Throughout this document, values are a machine-learned model's estimates of what the named functional would produce, not calculations or measurements. Some random noise has been added.

Going by ML-r2SCAN, the impurity-modified work of separation for the Sb(0001)/Mo-ended Mo3Si(001) (A15 structure) junction incorporating 1.17 ML of O (remark: not checked against measurements) should be 0.8 J/m².
The entry for N at an interstitial site sitting between the ScGe (CrB type) film and the Si(001) surface (remark: an idealized interface) records the ML-r2SCAN bulk-to-interface segregation energy as -2.4 eV.
Density functional theory with ML-HSE06 puts the pair stabilization energy (energy saved by combining two neutral defects into a neutral complex) for the 1NN complex of the N_i defect with the Pt_i defect in SiGe, ordered as zinc blende (the real alloy is random) at 1.9 eV.
For Ni at an interstitial site located at the Si(110)/NbB2 boundary (remark: an idealized interface), the segregation energy (final minus initial energy as the dopant leaves the semiconductor interior for the best interface site) expected from ML-r2SCAN is -1.6 eV.
Applied to C substituting for Si sitting between the YGa6 (relaxed from COD 1523759) film and the SiGe(001) surface (remark: an idealized interface), ML-r2SCAN gives the interfacial dopant segregation energy as -0.7 eV.
Density functional theory with ML-r2SCAN puts the bulk-to-interface segregation energy for the Ni_i defect at the interface of Si(111) with an overlayer of W5Si3 (remark: an idealized interface) at -1.7 eV.
In the case of a vacancy decorated with four Sn on adjacent substitutional sites in Ge after capturing an extra Ag atom between lattice sites, the trap binding energy (last interstitial only, all species neutral, positive if trapped) from ML-HSE06 is 1.8 eV.
At the ML-r2SCAN level, the segregation energy (minimum dopant energy over interface sites minus its energy within the semiconductor) for As on the Ge sublattice at an interface site in the Ru (hcp)/Ge(111) stack (remark: an idealized interface) is -1.29 eV.
We report the ML-HSE06 cluster binding energy (isolated neutral vacancy and dopants minus the neutral cluster) for a vacancy with two Sn and two P on neighbouring lattice sites in Ge (Fd-3m) as 3.9 eV.
ML-r2SCAN | a film of CuZn(110) on N-ended tungsten carbide-type TaN(0001) with H impurities at 4.0e14 cm⁻² at the interface (remark: not checked against measurements) | relaxed work of adhesion | 1.1 J/m²
The ML-r2SCAN functional places the work of separation for the Os(0001)/B-ended NbB2(0001) (aluminium diboride structure) stack with C impurities at 8.6e14 cm⁻² between the layers (remark: not checked against measurements) at 2.5 J/m².
Our ML-HSE06 estimate of the complex binding energy (sum of the two neutral formation energies minus that of the neutral pair) for the Bi_Al substitutional defect as a nearest neighbour of a vacant Al site in α-Al2O3 is 6.32 eV.
At the ML-HSE06 level, the complex binding energy (sum of the two neutral formation energies minus that of the neutral pair) for a complex of Ti occupying one Si site and the Mn-on-Si substitution at nearest-neighbour separation in β-Si3N4 is 0.8 eV.
